About these data: all values are estimated by a machine-learned model of the named method and are neither calculated nor measured. Some random noise has been added.

Estimated HSE06 | C on Si's site next to interstitial Ta in zinc-blende SiGe (F-43m, an ordered alloy) | binding energy (positive if they attract) (between neutral defects) | 0.35 eV
For reference, the estimated HSE06 binding energy (positive if they attract) (between neutral defects) for a Fe–vacancy defect pair (Fe$_\text{i}$–V$_\text{Si}$) in diamond cubic Si is 3.7 eV.
Checked the estimated r2SCAN segregation energy (minimum dopant energy over interface sites minus its energy within the semiconductor) for one Mn atom in an interstitial position at the interface of Si(111) with an overlayer of NbGe2 (remark: an idealized interface) and got -2.5 eV.
The estimated HSE06 result for the binding energy (positive if they attract) (between neutral defects) of the Ru-Co pair (Ru_i–Co_Si) in zinc-blende SiGe (an ordered alloy) is about 1.8 eV.
Within estimated HSE06, the E$_b$ (neutral pair from neutral constituents, positive if bound) for Cd on Ce's site next to interstitial Ta in ceria (CeO2) (Fm-3m) comes to 3.9 eV.
Turning to Fe2P-structured Pd2Si(11-21) coated with Pt(001), with 8.5 B atoms per square nanometre at the boundary (remark: not checked against measurements), the estimated r2SCAN interfacial work of separation amounts to 2.0 J/m².
The predicted binding energy (positive if they attract) (between neutral defects) for the tantalum–platinum complex (Ta_i–Pt_Ge) in diamond-cubic Ge, using estimated HSE06, is about 2.00 eV.
The estimated r2SCAN functional places the segregation energy per dopant atom for Al substituting for Si at the boundary between Si(100) and a film of VGe2 (remark: an idealized interface) at -1.8 eV.
We report the estimated r2SCAN+rVV10 film-substrate work of separation (including relaxation, with the impurity remaining on the surface where it is more stable) for CuAu(101) bonded to rutile-structured SnO2(101) with 3.7 N atoms per square nanometre in between (remark: this method failed a lab check: a work of adhesion's change between two substrates) as about 1.73 J/m².
For reference, the estimated r2SCAN dopant segregation energy (positive if the dopant prefers the semiconductor interior to every interface site) for a single Ge atom replacing Si at the interface that Si(111) forms with LaH2 (remark: an idealized interface) is about -0.2 eV.
For one Au atom in an interstitial position at the Si(100) face beneath a layer of MoN (remark: an idealized interface), estimated r2SCAN gives the segregation energy as -1.31 eV.
If you need the segregation energy (best interface site versus semiconductor bulk, negative values favour pile-up) for substitutional N on the Si site in the interfacial region of Mo/SiGe(100) (remark: an idealized interface), estimated r2SCAN gives -3.1 eV.
The estimated r2SCAN number for the relaxed separation work of the RuAl(110)-on-Hf-ended orthorhombic perovskite-structured SrHfO3(101) interface carrying 12.8 atoms of N per square nanometre (remark: not checked against measurements) is 0.4 J/m².
